orthorhombic Mg5HfRh6 (space group #65) | ML-r2SCAN meta-GGA | 550 nm reflectance 54.2 %
tetragonal BaPd2Bi2 (space group #139) | ML-r2SCAN meta-GGA | 550 nm reflectance 44.6 %
triclinic TiIrPtGa (space group #1) | ML-r2SCAN meta-GGA | 550 nm reflectance 53.4 %
tetragonal Ce2Ni3IrSi4 (space group #115) | ML-r2SCAN meta-GGA | 550 nm reflectance 49.0 %
tetragonal SrPt2Zn2 (space group #129) | ML-r2SCAN meta-GGA | 550 nm reflectance 58.7 %
rhombohedral La8InP3Te4 (space group #166) | ML-r2SCAN+rVV10 | 550 nm reflectance 24.1 %
hexagonal HfNi14Ge3W7O7 (space group #187) | ML-r2SCAN meta-GGA | 550 nm reflectance 47.1 %
orthorhombic Sc5NbRu6 (space group #71) | ML-r2SCAN meta-GGA | 550 nm reflectance 49.3 %
orthorhombic DyZnSn (space group #62) | ML-r2SCAN meta-GGA | 550 nm reflectance 50.2 %
Sc2Pd4ZnP (space group Amm2) | ML-r2SCAN meta-GGA | 550 nm reflectance 48.4 %
OAuGa2Sn (space group P4mm) | ML-r2SCAN meta-GGA | 550 nm reflectance 61.4 %
cubic Ca3Pt4Co4 (space group #217) | ML-r2SCAN meta-GGA | 550 nm reflectance 56.5 %
orthorhombic Ca6CuAg5 (space group #65) | ML-r2SCAN meta-GGA | 550 nm reflectance 62.5 %
tetragonal Sr2Zn4Ge3As (space group #115) | ML-r2SCAN meta-GGA | 550 nm reflectance 47.8 %
hexagonal Zr6ZnHg2 (space group #189) | ML-r2SCAN meta-GGA | 550 nm reflectance 56.0 %
Ti3WCu2 (space group P4/mmm) | ML-r2SCAN meta-GGA | 550 nm reflectance 52.5 %
trigonal Ca2AlBiAs (space group #143) | ML-r2SCAN+rVV10 | 550 nm reflectance 35.7 %
trigonal Ti34BN42 (space group #162) | ML-r2SCAN meta-GGA | 550 nm reflectance 36.6 %
orthorhombic CaInSi6 (space group #25) | ML-r2SCAN meta-GGA | 550 nm reflectance 50.3 %
hexagonal ThIr3Ga2 (space group #191) | ML-r2SCAN meta-GGA | 550 nm reflectance 57.0 %
Zr2NbGa2Ni2Pd2 (space group C2/m) | ML-r2SCAN meta-GGA | 550 nm reflectance 53.2 %
orthorhombic Pd2Cu (space group #71) | ML-r2SCAN meta-GGA | 550 nm reflectance 64.4 %
monoclinic Ti12Al5V2SnW8 (space group #12) | ML-r2SCAN meta-GGA | 550 nm reflectance 53.9 %
cubic Zr2Al3CuAgGe (space group #216) | ML-r2SCAN meta-GGA | 550 nm reflectance 51.5 %